Surrogate-model predictions

monoclinic HfO2, arsenic atom occupying a hafnium site next to silicon substituting for hafnium by ML-predicted HSE06 -> binding energy (positive if they attract) (Fermi level at the host's own trapped hole's level) 0.57 eV
wurtzite AlN in P63mc, Mn substituting for Al next to Si substituting for N by surrogate HSE06 -> fixed-charge binding energy (q = +4) 1.47 eV
Hf0.5Zr0.5O2 in hafnia's polar orthorhombic form, with Hf and Zr in alternate (001) planes, Li on Zr's site next to Sr on Hf's site by ML-estimated HSE06 -> charge-conserving binding energy for Li_Zr(0) + Sr_Hf(0) → Li_Zr–Sr_Hf(0) 1.65 eV
alpha-Al2O3 in R-3c, As on Al's site next to Be on Al's site by ML-HSE06 -> energy released by the reaction As_Al(+2) + Be_Al(+1) → As_Al–Be_Al(+3) -0.26 eV
silicon, Cl at an interstitial site in the first coordination shell of Na substituting for Si by surrogate HSE06 -> binding energy with the Fermi level at the conduction band's bottom 1.49 eV
4H-SiC in P63mc, Ge on C's site next to Sc on Si's site by ML-estimated HSE06 -> binding energy (positive if they attract) (Ge_C(0) + Sc_Si(0) → Ge_C–Sc_Si(0)) 0.53 eV
cassiterite (SnO2), Mo_Sn substitutional defect directly beside substitutional Mg on the Sn site by surrogate HSE06 -> association energy for Mg_Sn(-2) + Mo_Sn(+2) → Mg_Sn–Mo_Sn(0) 2.18 eV
wurtzite GaN in P63mc, strontium on the gallium site next to substitutional titanium on the gallium sublattice by ML-HSE06 -> energy released by the reaction Sr_Ga(-1) + Ti_Ga(+1) → Sr_Ga–Ti_Ga(0) 0.75 eV